Estimates, from a fitted model

compound | ML-estimated band gap [eV]
Zn0.95Co0.05Se | 2.68
Al32Rh6Se21 | 1.55
Ga1.8Cu0.1I2.9 | 2.16
Na3Te0.02Bi0.98 | 0.19
Na2AsS3 | 2.68
CsGdHgS3 | 3.19
Sc3In5S12 | 1.89
CaCu0.25Zn0.75SO | 2.87
Rb0.2Cs0.8ScSe2O6 | 5.07
HfS0.2Se1.8 [P-3m1, trigonal] | 1.18
K4FeCl6 | 3.28
SnYb2Se4 | 1.09
Rb2LiCrBr6 | 2.32
CuNiRu2Se2O12 | 1.61
Lu0.83Ce0.17VO4 | 3.47
C8.3Se0.7H8N2O | 2.22
Al5Ge3N | 0.93
Cu2InSbS6 | 1.38
Na2Mo3Se3O16 | 3.16
YYbTe3 | 0.84
Na3GaO3 | 3.99
Ba0.9Cr0.1CoF4 | 3.97
KCrGe2S6 | 1.83
Zn2NCl0.5Br0.5 | 3.18